crystal, symmetry, theory, result
Mg3Zr2Mn3Fe6Sn, P4/nmm, ML-DFT (r2SCAN), volume-specific absorption cross-section σ_abs/V of a small sphere in H₂O (700–1350 nm) 4.99 μm²/μm³
C2H8N4O4Te, P-1, ML-r2SCAN+rVV10 shifted to the HSE06 gap, maximum theoretical PV efficiency for a 0.5-micrometer-thick absorber (direct absorption only) 0.0 %
Pb3ZrO5, P-1, ML-r2SCAN+rVV10 shifted to the HSE06 gap, maximum theoretical PV efficiency for a 0.5-micrometer-thick absorber (direct absorption only) 2.6 %
Y8CGa3S3, R-3m, ML-DFT (r2SCAN), reflectance at a wavelength of 450 nm 38.2 %
Tl2InGa3Sn14Rh2, P4/mmm, ML-r2SCAN+rVV10, real permittivity ε′ at 633 nm -19.5
RbKPt, P63/mmc, ML-DFT (r2SCAN), predicted logarithmic volume derivative of the minimum direct bandgap -2.13 eV
Y10CoCu2Rh2, P63/m, ML-DFT (r2SCAN), "ħω_p (intraband, unscreened) 1.79 eV"
NiGe(011) grown on Ga2AsP(100) [zincblende (110)], -, ML-r2SCAN+rVV10, interfacial dipole -0.01 eV